Ca1 F1 Li1 O4 Ta2 (P-6c2) by ML-r²SCAN -> F_vib including zero-point energy at 50 K 62.7 meV atom⁻¹
Nb3Sb(PO4)6 (R3) by ML-r²SCAN -> F_vib including zero-point energy at 50 K 90.8 meV atom⁻¹
Al2 Ba3 Ir2 O12 (Pn-3m) by ML-r²SCAN -> F_vib including zero-point energy at 50 K 63.8 meV atom⁻¹
Al2 Ca3 Si3 Te12 (Ia-3d) by ML-r²SCAN -> F_vib including zero-point energy at 50 K 25.8 meV atom⁻¹
O3 Se1 Tl2 (P-3) by ML-r²SCAN -> F_vib including zero-point energy at 50 K 41.6 meV atom⁻¹
ZnMgTe2 (I4/m) by ML-r2SCAN+rVV10 -> F_vib including zero-point energy at 50 K 24.1 meV atom⁻¹
Mo1 O3 (P2_1/c) by ML-r²SCAN -> F_vib including zero-point energy at 50 K 74.8 meV atom⁻¹
Cd1 H1 K2 Pa1 S4 (P-1) by ML-r2SCAN+rVV10 -> F_vib including zero-point energy at 50 K 45.9 meV atom⁻¹
C12H12ErNaO12 (C222_1) by ML-r2SCAN+rVV10 -> F_vib including zero-point energy at 50 K 181.1 meV atom⁻¹
Cr8 Ge5 Mo1 O4 (R3) by ML-r²SCAN -> F_vib including zero-point energy at 50 K 44.7 meV atom⁻¹
Al1 B1 Ga1 N3 (P2_1) by ML-r²SCAN -> F_vib including zero-point energy at 50 K 106.6 meV atom⁻¹
S3 Sb2 (R-3m) by ML-r2SCAN+rVV10 -> F_vib including zero-point energy at 50 K 26.9 meV atom⁻¹
Ge2 O4 Rb1 Se2 Y1 (P3m1) by ML-r²SCAN -> F_vib including zero-point energy at 50 K 51.0 meV atom⁻¹
Ge3 Mn1 Te4 (Cm) by ML-r²SCAN -> F_vib including zero-point energy at 50 K 18.5 meV atom⁻¹
Al2 As1 Mn1 O8 (Cmmm) by ML-r2SCAN+U -> F_vib including zero-point energy at 50 K 85.2 meV atom⁻¹
Cd1 F1 O3 Rb1 Sn1 (P-6c2) by ML-r²SCAN -> F_vib including zero-point energy at 50 K 49.8 meV atom⁻¹